Compound	Space group	Method	DOS-weighted average phonon frequency ωav [cm^-1]
cesium manganese chromium oxide Cs3MnCrO8	Cm, no. 8	ML-r²SCAN	337
InBi2O4Cl	P4/mmm	ML-r²SCAN	262
actinium telluride Ac2Te3	Immm, no. 71	ML-r²SCAN+rVV10	83
LiFeCr4S8	F-43m	ML-r²SCAN	255
BaSc3(BCu3)4	R32, no. 155	ML-r²SCAN	227
sodium indium thorium oxide NaInTh2O6	C2/c, no. 15	ML-r²SCAN	287
SrFe2P2	I4/mmm	ML-r²SCAN	215
NiC2O4	P21/c	ML-r²SCAN+U	626
titanium tin oxide TiSn2O4	P42/mbc, no. 135	ML-r²SCAN	303
cesium copper oxide CsCu5O3	Pmmm, no. 47	ML-r²SCAN+U+rVV10	259
Mn4Ge3Si	P21/m, no. 11	ML-r²SCAN	199
Sc-Fe-Al compound Sc6Fe7Al16	Fm-3m, no. 225	ML-r²SCAN	240
nickel hafnium sulfide NiHf2S4	Cm, no. 8	ML-r²SCAN	218
ZnRh2SiS6	C2/m	ML-r²SCAN+rVV10	267
gallium magnesium oxide Ga3MgO	Pm-3m, no. 221	ML-r²SCAN	184
TiGeTe2S2	P-6m2, no. 187	ML-r²SCAN+rVV10	179
MgRh2O4	Cmcm	ML-r²SCAN+U	381
H4UO2(VO4)2	P42/nmc, no. 137	ML-r²SCAN	676
nickel iron titanium oxide NiFeTi4O10	Amm2, no. 38	ML-r²SCAN+U	377
gold bismuth ruthenium nitride AuBi2RuN6	R3, no. 146	ML-r²SCAN	345
Fe5Si	P-3m1	ML-r²SCAN	234
americium osmium oxide AmOs2O6	P-31m, no. 162	ML-r²SCAN+rVV10	352
lithium indium chloride LiInCl4	I41/a, no. 88	ML-r²SCAN	172
magnesium mercury barium selenide Mg2HgBaSe4	I-42m, no. 121	ML-r²SCAN+rVV10	141